{"compound": "Tm10Hf8MnV intermetallic", "space_group": "C2/m, No. 12", "method": "ML-r2SCAN meta-GGA", "electrical resistivity times electron mean free path (ρ·λ) for transport along the best axis [×10⁻¹⁶ Ω m²]": 21.6}
{"compound": "La2Zn3Au3 intermetallic", "space_group": "Pmmm, No. 47", "method": "ML-r2SCAN meta-GGA", "electrical resistivity times electron mean free path (ρ·λ) for transport along the best axis [×10⁻¹⁶ Ω m²]": 12.0}
{"compound": "Sr2Zn4Ag3Ge3SbPd6", "space_group": "P4mm, No. 99", "method": "ML-r2SCAN meta-GGA", "electrical resistivity times electron mean free path (ρ·λ) for transport along the best axis [×10⁻¹⁶ Ω m²]": 13.0}
{"compound": "AlV2Ir3Pd2Rh3", "space_group": "Pc, No. 7", "method": "ML-r2SCAN meta-GGA", "electrical resistivity times electron mean free path (ρ·λ) for transport along the best axis [×10⁻¹⁶ Ω m²]": 10.8}
{"compound": "CaZn3Ga2 intermetallic", "space_group": "C2/m, No. 12", "method": "ML-r2SCAN meta-GGA", "electrical resistivity times electron mean free path (ρ·λ) for transport along the best axis [×10⁻¹⁶ Ω m²]": 13.6}
{"compound": "Sr5In4Sn intermetallic", "space_group": "P4/mmm, No. 123", "method": "ML-r2SCAN meta-GGA", "electrical resistivity times electron mean free path (ρ·λ) for transport along the best axis [×10⁻¹⁶ Ω m²]": 15.4}
{"compound": "LuNi4Rh5 intermetallic", "space_group": "P4/mmm, No. 123", "method": "ML-r2SCAN meta-GGA", "electrical resistivity times electron mean free path (ρ·λ) for transport along the best axis [×10⁻¹⁶ Ω m²]": 7.8}
{"compound": "AlVZn3SbIr4", "space_group": "R3m, No. 160", "method": "ML-r2SCAN meta-GGA", "electrical resistivity times electron mean free path (ρ·λ) for transport along the best axis [×10⁻¹⁶ Ω m²]": 21.3}